Estimates, from a fitted model

Columns: ML-estimated Debye temperature θ_D [kelvins]; ML-estimated bulk modulus [GPa]; ML-estimated thermal conductivity [W/(cm K)]; ML-estimated modulus of elasticity [GPa]
Ba2Cu2Ni(GeO)2: 278 74 0.129 100
cubic BaGaO (space group #198): 270 62 0.0227 78
ZrTl3.3Rb0.7Se4: 126 21 0.00357 27